Crystal; Space group; System; Theory; Remark; Result
F-43m AlSb(110) on Fd-3m ZnAl2O4(100), fit 2; -; -; ML-r2SCAN+rVV10; this method failed a lab check; work of separation per unit area 1.85 J/m²
Ge2Si; P43212; (110) surface; ML-r2SCAN meta-GGA; -; E_surf 1.14 J/m²
Li2SnGe2O6(OH)2; #2; -; ML-r2SCAN meta-GGA; -; ΔE_f -1.78 eV/atom
Ca3Mn4CdF16; P1; -; ML-r2SCAN+U; -; effective mass of a hole (m*_h) 17.9 m0